Estimates, from a fitted model

Columns: ML-estimated forbidden gap [electron-volts]; ML-estimated H_V [HV]; ML-estimated volume per atom [Å³ per atom]
cubic ordered ZnTe$_{0.875}$S$_{0.125}$ (F$\bar{4}$3m, cubic): 2.21 145 26.9
Cu$_{1.95}$Zn$_{0.02}$Ba$_{0.98}$Ge$_{0.37}$O$_{0.64}$Se$_4$: 1.36 241 23.8
K$_2$Al$_{0.25}$Ga$_{2.75}$CuSe$_6$: 1.84 228 26.3
Hf$_{0.95}$Mn$_{0.05}$Al$_2$O$_5$: 4.93 1324 10.53
CrH2O4 (Pnma): 2.57 196 11.36
CsSnI$_{1.51}$Br$_{1.49}$: 1.51 52 42.2
In$_2$AsP$_3$O$_{12}$: 4.53 569 13.11
As$_{0.04}$P$_{1.96}$O$_5$: 6.33 569 12.42
Cs₀.₉₇Rb₀.₀₃CuSnSe₃: 1.19 137 30.3
Cs8Nd2TeCl18: 3.99 79 36.1
BaAgBS$_3$: 2.83 219 22.1
Rb$_{0.75}$Cs$_{0.25}$CdBiO$_3$: 2.61 292 19.45
Hf$_{0.24}$Si$_{2.76}$N$_4$: 5.03 2259 11.14
Ba$_{0.6}$Ca$_{1.4}$CrO$_5$: 2.31 440 14.42
Mo(SbSe$_2$)$_2$: 0.59 152 25.0
MnSe1.4S0.6: 1.54 347 20.8